Machine-learning estimates, not calculations

Calculations on cubic NdMg2 (111) on a hexagonal CoSn (0001) substrate with surrogate r2SCAN+rVV10 yield an interface separation energy of 3.16 J/m2.
With surrogate r2SCAN+rVV10, we obtain for I4/mmm In(110) on I41/a HfGeO4(001) (remark: this method failed a lab check: work of separation) an interface separation energy of 0.46 J/m2.
With surrogate r2SCAN+rVV10, we obtain for P-6m2 TaN(10-10) on Fm-3m Co2MnGa(110) an interface separation energy of 2.64 J/m2.
Calculations on cubic Ge (111) on an orthorhombic Sr3SiO (001) substrate with surrogate r2SCAN+rVV10 yield an interface separation energy of 1.61 J/m2.
With surrogate r2SCAN+rVV10, we obtain for orthorhombic PdSe2 (001) on a cubic MgAl2O4 (100) substrate an interface separation energy of 0.46 J/m2.
Calculations on rhombohedral RbErS2 (0001) on a triclinic Bi4O7 (010) substrate with surrogate r2SCAN+rVV10 yield an interface separation energy of 0.94 J/m2.
With surrogate r2SCAN+rVV10, we obtain for cubic SrN2O6 (110) on a cubic Rb2Se (110) substrate an interface separation energy of 0.54 J/m2.
Calculations on P63/m Si3N4(10-10) on Fddd RuAl2(111) with surrogate r2SCAN+rVV10 yield an interface separation energy of 2.69 J/m2.
With surrogate r2SCAN+rVV10, we obtain for Fm-3m HfN(100) on Pm-3m KTaO3(110) (remark: this method failed a lab check: work of separation) an interface separation energy of 1.84 J/m2.
With surrogate r2SCAN+rVV10, we obtain for orthorhombic ZnGeN2 (010) on a monoclinic Bi2O3 (010) substrate an interface separation energy of 1.06 J/m2.
With surrogate r2SCAN+rVV10, we obtain for tetragonal AlInP2 (112) [zincblende (110)] on an orthorhombic BaMgF4 (010) substrate an interface separation energy of 0.86 J/m2.
With surrogate r2SCAN+rVV10, we obtain for cubic RuAl (110) on a cubic YRh2 (110) substrate an interface separation energy of 4.04 J/m2.
Calculations on TaN (10-11) [P-62m] on a tetragonal Cu2ZnSnS4 (100) substrate with surrogate r2SCAN+rVV10 (remark: this method failed a lab check: work of separation) yield an interface separation energy of 1.99 J/m2.
Calculations on cubic ThN (100) on a tetragonal MoSi2 (001) substrate with surrogate r2SCAN+rVV10 yield an interface separation energy of 2.58 J/m2.
Calculations on cubic ScPt3 (100) on a tetragonal ZnF2 (110) substrate with surrogate r2SCAN+rVV10 (remark: this method failed a lab check: work of separation) yield an interface separation energy of 1.42 J/m2.
Calculations on Fd-3m Bi2Ru2O7(111) on Fm-3m LaH2(111) with surrogate r2SCAN+rVV10 yield an interface separation energy of 4.1 J/m2.